Estimated by a model fitted to DFT

4H-carborundum, Mo diffusing interstitially, charge state +2 by ML-estimated r²SCAN -> migration barrier 2.99 eV